# Output of a DFT surrogate for materials that may not exist (not simulated directly)

Within ML-r2SCAN+rVV10, a Pd13Te3(111) [Fd-3m]/Ni3B(011) [Pnma] junction (remark: this method failed a lab check) is found to have a work per unit area to separate the interface into two free surfaces of 3.85 J m-2.
a Mo3Ga(111) [Pm-3n]/CsAuCl3(001) [I4/mmm] junction was studied in ML-r2SCAN+rVV10 (remark: this method failed a lab check), where its work per unit area to separate the interface into two free surfaces equals 2.07 J m-2.
a Ta2N(0001) [P-31m]/NbBO4(110) [I41/amd] junction was studied in ML-r2SCAN+rVV10 (remark: this method failed a lab check), where its work per unit area to separate the interface into two free surfaces equals 3.25 J m-2.
Within ML-r2SCAN+rVV10, a PtSe2(0001) [P-3m1]/CsPbBr3(110) [Pm-3m] junction (remark: this method failed a lab check) is found to have a work per unit area to separate the interface into two free surfaces of 0.22 J m-2.
Within ML-r2SCAN+rVV10, Cmce BaB2Se6(001) on F-43m TaRuSb(110) (remark: this method failed a lab check) is found to have a work per unit area to separate the interface into two free surfaces of 1.36 J m-2.
a ZrC(100) [Fm-3m]/Ca2ZnN2(001) [I4/mmm] junction was studied in ML-r2SCAN+rVV10 (remark: this method failed a lab check), where its work per unit area to separate the interface into two free surfaces equals 1.04 J m-2.
Within ML-r2SCAN+rVV10, a ZnGa2O4(110) [Fd-3m]/InGaSb2(100) [P-4m2] [zincblende (110)] junction (remark: this method failed a lab check) is found to have a work per unit area to separate the interface into two free surfaces of 0.94 J m-2.
Within ML-r2SCAN+rVV10, a C(100) [Fd-3m]/Sr2NI(0001) [R-3m] junction (remark: this method failed a lab check) is found to have a work per unit area to separate the interface into two free surfaces of 0.22 J m-2.
Fm-3m NdS(100) on Pnma BiCuS2(001) was studied in ML-r2SCAN+rVV10 (remark: this method failed a lab check), where its work per unit area to separate the interface into two free surfaces equals 1.46 J m-2.
Within ML-r2SCAN+rVV10, a TlInS2(10-10) [P63/mmc]/ScF3(110) [Pm-3m] junction (remark: this method failed a lab check) is found to have a work per unit area to separate the interface into two free surfaces of 0.45 J m-2.
a CuSbS2(100) [Pnma]/ZrO2(100) [P42/nmc] junction was studied in ML-r2SCAN+rVV10 (remark: this method failed a lab check), where its work per unit area to separate the interface into two free surfaces equals 0.83 J m-2.
Within ML-r2SCAN+rVV10, P6/mmm NdGa2(0001) on R-3m BaTiF6(10-10) (remark: this method failed a lab check) is found to have a work per unit area to separate the interface into two free surfaces of 1.47 J m-2.